These calculated values have been blurred a little, so none is exact

approximate HSE06 predicts that a vacancy of O next to a vacancy of O in bixbyite Sc2O3 has a fixed-charge binding energy (q = 0) of -0.37 eV. approximate HSE06 predicts that a vacant O site beside an O vacancy in quartz-type GeO2 (remark: v_O–v_O(+4) may not be converged; v_O–v_O(+2) may not be converged) has a transition level above valence band (+4/+2) of 2.78 eV.